Estimates from a network trained on simulations for materials that may not exist (not simulated directly)

Task: estimate the ML-r2SCAN on a learned potential's paths result for Ba migration by the vacancy mechanism in BaBi2O6 [P-31m] (charge: 2, path: the easiest).
Answer: migration barrier 2.21 eV